# Approximate values from a learned model (not first-principles results)

[ML-DFT (r2SCAN)] tetragonal Sr₂Rh₄Sn₃Ge (P4̄m2, tetragonal): intraband plasma frequency = 3.78 eV
[ML-r²SCAN+U and HSE06] Sr2WO4S (P2/c): static k value = 13.1
[ML-r²SCAN+rVV10] PdGa(100)/Si(110) (remark: this method failed a lab check): ideal work of separation (W_sep) = 2.16 J m⁻²
[ML-r²SCAN+rVV10 with HSE06 band edges] Na(100) contact on hexagonal BN(0001) (remark: this method failed a lab check): n-type SBH = 0.86 eV
[ML-hybrid DFT (HSE06)] a-Ga₆Sb₄Se₇₅S₁₅ (remark: a learned potential made the glass): estimated bandgap without tail states = 1.95 eV
[ML-DFT (r2SCAN)] monoclinic Sr₂HfTiAs₄ (P2/m, monoclinic): bulk modulus B_0 = 73 GPa
[ML-hybrid DFT (HSE06)] monoclinic YCaO₂F (Cc, monoclinic): estimated electronic band gap = 5.68 eV
[ML-DFT (r2SCAN)] cubic IrInP₆ (Pn3̄, cubic): intraband plasma frequency = 1.04 eV
[ML-r²SCAN+rVV10] amorphous 38.1Al₂O₃·31.7MgO·24.5SiO₂·5.8Y₂O₃ (remark: a learned potential made the glass): mass density = 3.17 g/cm³
[ML-r²SCAN+rVV10] Ni(111)/ML InSe contact: rigid work of separation = 1.01 J m⁻²
[ML-r²SCAN+rVV10 with HSE06 band edges] YSc2In3Se6 (C2/m), Pt on Y's site (remark: further charges may be stable): (0/−1) CTL above the VBM = 0.00 eV
[ML-r²SCAN+rVV10] Sn-terminated orthorhombic perovskite-structured CaSnO₃(010)–Ti(0001) interface (remark: this method failed a lab check): separation work = 4.92 J m⁻²
[ML-DFT (r2SCAN)] tetragonal TlCu₂InS₄ (I4̄, tetragonal): ΔH_f = -0.46 eV atom⁻¹
[ML-r²SCAN+rVV10] ZnF₂(100)/SnO(001) (remark: this method failed a lab check): ideal work of separation (W_sep) = 0.46 J m⁻²
[ML-r²SCAN+rVV10] amorphous 53.1ZrO₂·23.5Ga₂O₃·23.5PbO (remark: a learned potential made the glass): mass density = 5.92 g/cm³
[ML-r²SCAN with HSE06 band edges] rhombohedral CsLuO₂ (R3̄m, rhombohedral), Cl_O defect (remark: further charges may be stable): (0/−1) CTL above the VBM = 4.64 eV
[ML-DFT (r2SCAN)] a-HfO₂ with a HfMn metal gate (remark: a learned potential made the glass; this method failed a lab check): EWF = 3.55 eV
[ML-HSE06 + SOC] Al₀.₃₇₅Ga₀.₆₂₅As₀.₈₇₅P₀.₁₂₅/GaP₀.₃₇₅As₀.₆₂₅ on In₀.₂₅Ga₀.₇₅As(001) (remark: this method failed a lab check): conduction band offset E_c(second layer) − E_c(first layer) = -0.17 eV
[ML-r²SCAN with HSE06 band edges] orthorhombic Ce₂Ti₂O₇ (Imma, orthorhombic), V_O defect, defect formation energy minimized over growth conditions (remark: further charges may be stable): ΔH_f (E_F = E_VBM + E_g/2) = 0.00 eV
[ML-r²SCAN+rVV10] orthorhombic LiAuThTe₃ (Cmcm, orthorhombic), evaluated at temperature T = 300 K: lattice thermal conductivity without isotope scattering = 1.06 W/m-K
[ML-DFT (r2SCAN)] trigonal La₉Si₆O₂₆ (P3, trigonal) (remark: without LO-TO splitting): highest optical phonon frequency at Γ = 997 cm-1
[ML-r²SCANh] RbB3O5 (I4/mmm): ion-clamped dielectric constant = 2.39
[ML-r²SCAN+rVV10] trigonal SiH (P3̄m1, trigonal), evaluated at temperature T = 300 K: lattice thermal conductivity without isotope scattering = 15.7 W/m-K
[ML-DFT (r2SCAN)] orthorhombic Nb₆Mn₅ (Cmmm, orthorhombic): ΔH_f = 0.08 eV atom⁻¹
[ML-DFT (r2SCAN)] Sr2LuMgAlB6O15 (P1): static k value = 8.1
[ML-r²SCAN with HSE06 band edges] AlGaN₂(101̄0) with a Hf₅Ge₃ overlayer (remark: this method failed a lab check): n-type SBH = 1.46 eV
[ML-DFT (r2SCAN)] amorphous SiO₂/HfO₂ stack with an oxide layer whose cations are 75% lead and 25% zirconium (remark: a learned potential made the glass; this method failed a lab check; the HfO2 is largely crystalline): ΔVt = -0.726 V
[ML-DFT (r2SCAN)] YZr2TaO8 (P2/c), neutral Y vacancy, Y-rich: formation enthalpy = 14.57 eV
[an ML model of the study of adsorption in HSE06 (starting from r²SCAN's structures)] orthorhombic SrLa₂O₄ (112) (Pnma, orthorhombic): DFT-HSE06 adsorption energy of atomic fluorine = -0.16 eV
[ML-DFT (r2SCAN)] amorphous As45Al32Y23 oxide (remark: a learned potential made the glass): formation energy per atom = -2.74 eV atom⁻¹
[ML-r²SCAN with HSE06 band edges] Al5C3N (P63/mmc), P on C's site, in the growth that favours it most (remark: further charges may be stable): ΔH_f (E_F = E_VBM + E_g/2) = 0.93 eV
[ML-RPBE] orthorhombic CaP₂O₆ (120) (Pbam, orthorhombic): H adsorption energy (RPBE) = 1.31 eV